Q: What does ML-r²SCAN + SOC give for BaCl9SSc2Sn (space group C2, No. 5)?
A: The valence-band spin-splitting energy is 5.37 meV.

Task: estimate the ML-r2SCAN result for Hf9La2Mn6ScSe6 (space group P1, No. 1).
Answer: total solar absorptance of an opaque surface 51.2 %

Q: What does ML-r²SCAN shifted to the HSE06 gap give for the barium gallium hafnium oxide BaGa2HfO6 (space group C2/c, No. 15)?
A: The ideal PCE at 0.5 μm absorber thickness (direct transitions only) is 0.0 %.

Q: What does ML-r2SCAN give for RhRu2Ga3 intermetallic (space group P4/mmm, No. 123)?
A: The R at λ = 633 nm is 36.7 %.

Q: What does ML-r2SCAN give for Y5Zn3AgRu2Au6 (space group Amm2)?
A: The second-order elastic constant C44 is 36.1 GPa.

Q: What does ML-r2SCAN give for the manganese iron germanide MnFe3Ge2 (space group Cmc21, No. 36)?
A: The ρ × λ (worst axis) is 29.0 ×10⁻¹⁶ Ω m².

Task: estimate the ML-r2SCAN result for the calcium beryllium arsenide Ca2BeAs2 (space group Ibam, No. 72).
Answer: vm 3.51 km/s

Q: What does ML-r²SCAN shifted to the HSE06 gap give for GaOPS3 (space group P1, No. 1)?
A: The RI (long-wavelength limit) is 2.13.

Q: What does ML-r²SCAN+U give for LaCo3O6 (space group C2/m) (at 300 K)?
A: The median relaxation time of heat-carrying phonons is 8.4 ps.

Q: What does ML-r²SCAN shifted to the HSE06 gap give for the indium chromium niobium oxide InCrNbO7 (space group P-3, No. 147)?
A: The predicted absorption edge offset above Eg is 0.075 eV.

Q: What does ML-r2SCAN give for MgMn2Ga4 intermetallic (space group P42/mnm, No. 136)?
A: The density of states at the Fermi level is 0.339 per eV per atom.

Q: What does ML-r2SCAN give for the lanthanum nickel oxide La5Ni3O (space group P63/mcm, No. 193)?
A: The volume-normalized absorption cross section of a small nanosphere in water (400–700 nm) is 17.3 μm²/μm³.

Q: What does ML-r²SCAN+U+rVV10 give for InCl3 (space group P312)?
A: The vibrational free energy F_vib at T = 50 K is 30.8 meV atom⁻¹.

Task: estimate the ML-r²SCAN+U result for LaCu2NiGd4O12 (space group Immm).
Answer: max. atomic moment 7.1 μ_B

Q: What does ML-r2SCAN give for Ag2BaLaSiZr (space group R3m, No. 160)?
A: The mass density is 6.17 g/cm^3.

Task: estimate the ML-r²SCAN+rVV10 result for the cesium rubidium silver hydride Cs3RbAg2H6 (space group P-3m1, No. 164).
Answer: in-plane (ab) hole effective mass 1.31 m₀